{"compound": "Mn2Ge", "space_group": "P6_3/mmc", "method": "ML-r2SCAN meta-GGA", "mean linear CTE at 300 K [10⁻⁶/K]": 18.5}
{"compound": "CoSe", "space_group": "P-3m1", "method": "ML-r2SCAN meta-GGA", "mean linear CTE at 300 K [10⁻⁶/K]": 17.1}
{"compound": "ZnPt", "space_group": "Pm-3m", "method": "ML-r2SCAN, quasi-harmonic to first order", "r²SCAN orientation-averaged coefficient of linear thermal expansion at 300 K [10⁻⁶/K]": 12.7}
{"compound": "SrCaSc2O5", "space_group": "P2_1/m", "method": "ML-r2SCAN, quasi-harmonic to first order", "r²SCAN orientation-averaged coefficient of linear thermal expansion at 300 K [10⁻⁶/K]": 10.8}
{"compound": "SrMn2P2", "space_group": "P-3m1", "method": "ML-r2SCAN, quasi-harmonic to first order", "r²SCAN orientation-averaged coefficient of linear thermal expansion at 300 K [10⁻⁶/K]": 11.8}
{"compound": "Pd3Sn7", "space_group": "Im-3m", "method": "ML-r2SCAN meta-GGA", "mean linear CTE at 300 K [10⁻⁶/K]": 16.9}
{"compound": "Y4Mg13AlZn2", "space_group": "R-3m", "method": "ML-r2SCAN, quasi-harmonic to first order", "r²SCAN orientation-averaged coefficient of linear thermal expansion at 300 K [10⁻⁶/K]": 16.2}
{"compound": "CsKCuAs", "space_group": "P2_1/m", "method": "ML-r2SCAN+rVV10", "mean linear CTE at 300 K [10⁻⁶/K]": 24.9}
{"compound": "HfMnNbAl", "space_group": "P-62m", "method": "ML-r2SCAN, quasi-harmonic to first order", "r²SCAN orientation-averaged coefficient of linear thermal expansion at 300 K [10⁻⁶/K]": 8.4}
{"compound": "GeC", "space_group": "P3m1", "method": "ML-r2SCAN meta-GGA", "mean linear CTE at 300 K [10⁻⁶/K]": 3.2}
{"compound": "KLi4Ca4(AsO4)4F", "space_group": "I-4", "method": "ML-r2SCAN, quasi-harmonic to first order", "r²SCAN orientation-averaged coefficient of linear thermal expansion at 300 K [10⁻⁶/K]": 16.3}
{"compound": "TiTe2", "space_group": "P-3m1", "method": "ML-r2SCAN+rVV10", "mean linear CTE at 300 K [10⁻⁶/K]": 16.9}
{"compound": "Na8GeP4", "space_group": "Fd-3m", "method": "ML-r2SCAN meta-GGA", "mean linear CTE at 300 K [10⁻⁶/K]": 26.9}
{"compound": "Ba2FeNbO6", "space_group": "P-1", "method": "ML-r2SCAN+U", "mean linear CTE at 300 K [10⁻⁶/K]": 10.8}
{"compound": "In3Cu2Sn2Ru", "space_group": "P2_12_12_1", "method": "ML-r2SCAN meta-GGA", "mean linear CTE at 300 K [10⁻⁶/K]": 15.1}
{"compound": "ZnSO4", "space_group": "I-4", "method": "ML-r2SCAN, quasi-harmonic to first order", "r²SCAN orientation-averaged coefficient of linear thermal expansion at 300 K [10⁻⁶/K]": 8.5}
{"compound": "Zr3SnC", "space_group": "Pm-3m", "method": "ML-r2SCAN meta-GGA", "mean linear CTE at 300 K [10⁻⁶/K]": 6.5}
{"compound": "KGaP2O7", "space_group": "P2_1/c", "method": "ML-r2SCAN, quasi-harmonic to first order", "r²SCAN orientation-averaged coefficient of linear thermal expansion at 300 K [10⁻⁶/K]": 11.3}
{"compound": "AgGa5Sn", "space_group": "P4/mmm", "method": "ML-r2SCAN, quasi-harmonic to first order", "r²SCAN orientation-averaged coefficient of linear thermal expansion at 300 K [10⁻⁶/K]": 23.1}
{"compound": "YCoO2", "space_group": "Amm2", "method": "ML-r2SCAN, quasi-harmonic to first order", "r²SCAN orientation-averaged coefficient of linear thermal expansion at 300 K [10⁻⁶/K]": 6.7}
{"compound": "Mn5SiO12", "space_group": "Cmmm", "method": "ML-r2SCAN, quasi-harmonic to first order", "r²SCAN orientation-averaged coefficient of linear thermal expansion at 300 K [10⁻⁶/K]": 5.1}
{"compound": "Sb3GaAs4", "space_group": "P-43m", "method": "ML-r2SCAN+rVV10", "mean linear CTE at 300 K [10⁻⁶/K]": 7.5}
{"compound": "Co2ZnGa", "space_group": "P4/mmm", "method": "ML-r2SCAN, quasi-harmonic to first order", "r²SCAN orientation-averaged coefficient of linear thermal expansion at 300 K [10⁻⁶/K]": 13.6}
{"compound": "Ti2MnNb2PdO10", "space_group": "P1", "method": "ML-r2SCAN+U", "mean linear CTE at 300 K [10⁻⁶/K]": 6.1}
{"compound": "ScIn2N3", "space_group": "P63mc", "method": "ML-r2SCAN, quasi-harmonic to first order", "r²SCAN orientation-averaged coefficient of linear thermal expansion at 300 K [10⁻⁶/K]": 3.9}
{"compound": "C2H4N2O4", "space_group": "P-1", "method": "ML-r2SCAN, quasi-harmonic to first order", "r²SCAN orientation-averaged coefficient of linear thermal expansion at 300 K [10⁻⁶/K]": 24.8}
{"compound": "Hf3BSe3", "space_group": "P2_1/m", "method": "ML-r2SCAN, quasi-harmonic to first order", "r²SCAN orientation-averaged coefficient of linear thermal expansion at 300 K [10⁻⁶/K]": 9.3}
{"compound": "Cd4HgS5", "space_group": "I-4", "method": "ML-r2SCAN, quasi-harmonic to first order", "r²SCAN orientation-averaged coefficient of linear thermal expansion at 300 K [10⁻⁶/K]": 3.8}
{"compound": "La2PdAl7", "space_group": "I4_1md", "method": "ML-r2SCAN, quasi-harmonic to first order", "r²SCAN orientation-averaged coefficient of linear thermal expansion at 300 K [10⁻⁶/K]": 11.2}
{"compound": "Ca7Fe45SiIr14", "space_group": "C2/m", "method": "ML-r2SCAN, quasi-harmonic to first order", "r²SCAN orientation-averaged coefficient of linear thermal expansion at 300 K [10⁻⁶/K]": 9.3}
{"compound": "Na5Nb2Zn2Bi3Ir3", "space_group": "P4/nmm", "method": "ML-r2SCAN, quasi-harmonic to first order", "r²SCAN orientation-averaged coefficient of linear thermal expansion at 300 K [10⁻⁶/K]": 20.2}
{"compound": "CuAu-type NaBi", "method": "ML-r2SCAN, quasi-harmonic to first order", "r²SCAN orientation-averaged coefficient of linear thermal expansion at 300 K [10⁻⁶/K]": 30.8}